ML-r2SCAN meta-GGA gives Rh-doped Al at 600 K a free energy of grain boundary segregation of -0.5 eV.
ML-HSE06 hybrid DFT predicts that Ag$_2$HgSiS$_4$ (No. 33) has a low-frequency dielectric constant of 11.
ML-r2SCAN meta-GGA gives CsY$_6$TlS$_{11}$O$_{44}$ (No. 2) a bulk modulus of 35 GPa.
ML-r2SCAN meta-GGA predicts that La$_6$Y$_2$Sc$_3$Ag$_4$Rh (No. 28) has a bulk modulus of 49 GPa.
ML-r2SCAN with hybrid band edges gives the interface between Ba$_2$B$_2$O$_5$ and 4H-SiC (remark: a learned potential made the glass; this method failed a lab check) a ΔE$_c$ (Ba$_2$B$_2$O$_5$ relative to 4H-SiC) of 0.6 eV.
ML-r2SCAN meta-GGA predicts that Mn2ScAl (F-43m) (remark: without LO-TO splitting) has a highest Γ-point phonon frequency of 301 cm^-1.
ML-r2SCAN+rVV10 predicts that La$_3$RuN$_4$F (No. 140) has an intraband plasma frequency of 1.9 eV.
ML-r2SCAN+rVV10 with HSE06 band edges predicts that InGaO$_3$(11-20)/P(010) has a VBM of InGaO$_3$ relative to P of -2.4 eV.
ML-r2SCAN meta-GGA predicts that a largely disordered TaY gate electrode on HfO$_2$ (remark: a learned potential made the glass; this method failed a lab check) has a gate electrode EWF of 3.4 eV.
ML-HSE06 + spin-orbit coupling predicts that In0.75Al0.1875Ga0.0625As/In0.5625Al0.4375As on GaAs(001) (remark: this method failed a lab check) has a VBM of In$_{0.75}$Al$_{0.1875}$Ga$_{0.0625}$As relative to In$_{0.5625}$Al$_{0.4375}$As of 0.2 eV.
ML-r2SCAN+rVV10 gives amorphous B52Sb48 oxide (remark: a learned potential made the glass) an E$_{form}$ of -1.9 eV atom⁻¹.
ML-r2SCAN meta-GGA predicts that the (100) surface of CdSiP2 (I-42d) (from the bulk band edges) has an E$_{vac}$ − E$_{VBM}$ of 5.7 eV.
ML-r2SCAN meta-GGA gives Tl-doped Al at 400 K a free energy of grain boundary segregation of -0.8 eV.
ML-r2SCAN meta-GGA gives Ba$_4$Zn$_2$Co$_6$Pd$_2$N$_3$ (No. 26) a shear modulus of 29 GPa.
ML-r2SCAN meta-GGA gives Ba$_2$CrS$_4$ (No. 139) an electrical resistivity at 300 K of 101 uOhm cm.
ML-r2SCAN meta-GGA predicts that RbBaInMoO$_6$ (No. 216) has a predicted electronic band gap of 2.7 eV.